Estimates for ideal, clean interfaces

tetragonal Mo₃B₂(100)/hexagonal Ho(0001)
functional: ML-predicted r²SCAN+rVV10
work of separation: 4.11 J/m²

cubic TbHg(100)/monoclinic TaSb₂(10-1)
functional: ML-predicted r²SCAN+rVV10
work of separation: 2.48 J/m²

cubic V₃Sb(100)/TiSi₂(001) [Cmcm]
functional: ML-predicted r²SCAN+rVV10
work of separation: 3.14 J/m²

face-centered cubic Ac(111)/rhombohedral Ti₈C₅(0001)
functional: ML-predicted r²SCAN+rVV10
work of separation: 2.99 J/m²

P6/mmm YSi2(11-20) on P63/mmc Os(0001)
functional: ML-predicted r²SCAN+rVV10
work of separation: 3.55 J/m²

tetragonal Hf₂Si(101)/face-centered cubic Ni(111)
functional: ML-predicted r²SCAN+rVV10
work of separation: 4 J/m²

cubic Sr₃SnO(110)/antifluorite Na₂Te(110)
functional: ML-predicted r²SCAN+rVV10
remark: this method failed a lab check: work of separation
work of separation: 0.65 J/m²

tetragonal Zr₅Te₄(100)/K2NiF4-type Ba₂ZrS₄(001)
functional: ML-predicted r²SCAN+rVV10
remark: this method failed a lab check: work of separation
work of separation: 0.5 J/m²

P4/mmm CuAu(110) on P4/nmm HfSiS(001)
functional: ML-predicted r²SCAN+rVV10
work of separation: 1.04 J/m²

Fm-3m Pt(111) on Pm-3m TbHg(110)
functional: ML-predicted r²SCAN+rVV10
work of separation: 4.12 J/m²

YSi(010) covered by Ir(111)
functional: ML-predicted r²SCAN+rVV10
remark: this method has passed no lab check, and failed one on pairs that react
work of separation: 3.5 J/m²

cubic YMg(100)/triclinic HfZrO₄(001) [baddeleyite (001)]
functional: ML-predicted r²SCAN+rVV10
remark: this method failed a lab check: work of separation
work of separation: 3.11 J/m²

La(111) on NiSi(111) (MnP structure)
functional: ML-predicted r²SCAN+rVV10
remark: this method has passed no lab check, and failed one on pairs that react
work of separation: 3.02 J/m²

BaO(001) covered by Ca(111)
functional: ML-predicted r²SCAN+rVV10
remark: this method failed a lab check: a work of adhesion's change between two substrates
work of separation: 0.61 J/m²

P42/mnm MoO2(101) on P-6m2 TaN(11-20)
functional: ML-predicted r²SCAN+rVV10
work of separation: 3.71 J/m²

Fm-3m Co2FeAl(100) on Fm-3m Pt(100)
functional: ML-predicted r²SCAN+rVV10
work of separation: 5.96 J/m²